OsRe on amorphous SiO2 by ML-r2SCAN (remark: a learned potential made the glass) => unrelaxed W_sep 1.0 J/m²
hafnium silicate–PtTa interface by ML-r2SCAN (remark: a learned potential made the glass) => unrelaxed W_sep 1.7 J/m²
Pb3Ir on amorphous SiO2 by ML-r2SCAN (remark: a learned potential made the glass) => unrelaxed W_sep 0.1 J/m²
Cu3Ru on amorphous ZrO2 with 2 O/nm² between them by ML-r2SCAN (remark: a learned potential made the glass) => unrelaxed W_sep 2.1 J/m²
hafnium silicate–vanadium interface by ML-r2SCAN (remark: a learned potential made the glass) => unrelaxed W_sep 2.5 J/m²
alumina–Nb3Re interface, with 7 O/nm² at the interface by ML-r2SCAN (remark: a learned potential made the glass) => unrelaxed W_sep 2.4 J/m²
hafnium oxide–Mn3Al interface, with 4.5 O/nm² at the interface by ML-r2SCAN (remark: a learned potential made the glass) => unrelaxed W_sep 3.0 J/m²
zirconia–crystalline molybdenum monocarbide interface, with 2 O/nm² at the interface by ML-r2SCAN (remark: a learned potential made the glass) => unrelaxed W_sep 3.1 J/m²
alumina–AuCo interface by ML-r2SCAN (remark: a learned potential made the glass) => unrelaxed W_sep 0.6 J/m²
alumina–crystalline Hf3AlN4 interface by ML-r2SCAN (remark: a learned potential made the glass) => unrelaxed W_sep 1.6 J/m²
hafnium oxide–largely disordered Ni3V interface by ML-r2SCAN (remark: a learned potential made the glass) => unrelaxed W_sep 3.0 J/m²
alumina–Bi3Mn interface by ML-r2SCAN (remark: a learned potential made the glass) => unrelaxed W_sep 0.2 J/m²
silica–W3Ba interface by ML-r2SCAN (remark: a learned potential made the glass) => unrelaxed W_sep 2.0 J/m²
silica–HfBi interface by ML-r2SCAN (remark: a learned potential made the glass) => unrelaxed W_sep 0.2 J/m²
La3Pd on amorphous HfO2 by ML-r2SCAN (remark: a learned potential made the glass) => unrelaxed W_sep 3.1 J/m²
hafnium silicate–crystalline chromium interface by ML-r2SCAN (remark: a learned potential made the glass) => unrelaxed W_sep 2.2 J/m²
hafnium oxide–AlFe interface, with 7 O/nm² at the interface by ML-r2SCAN (remark: a learned potential made the glass) => unrelaxed W_sep 3.3 J/m²
hafnium oxide–Hf3Be interface by ML-r2SCAN (remark: a learned potential made the glass) => unrelaxed W_sep 3.9 J/m²
zirconia–NiIr interface by ML-r2SCAN (remark: a learned potential made the glass) => unrelaxed W_sep 2.1 J/m²
CdV on amorphous Al2O3 by ML-r2SCAN (remark: a learned potential made the glass) => unrelaxed W_sep 0.6 J/m²
alumina–Zn3Sc interface by ML-r2SCAN (remark: a learned potential made the glass) => unrelaxed W_sep 2.0 J/m²
zirconia–crystalline W3GaN4 interface by ML-r2SCAN (remark: a learned potential made the glass) => unrelaxed W_sep 1.6 J/m²
zirconia–crystalline RuSc interface by ML-r2SCAN (remark: a learned potential made the glass) => unrelaxed W_sep 4.7 J/m²
silica–crystalline Nb3MoN4 interface by ML-r2SCAN (remark: a learned potential made the glass) => unrelaxed W_sep 0.9 J/m²